Sc$_{3}$Zr (Imm2) | ML-r²SCAN | longitudinal speed of sound 5.5 km s⁻¹
TaSbO$_{4}$ (Cmc2$_{1}$) | ML-r²SCAN | longitudinal speed of sound 4.6 km s⁻¹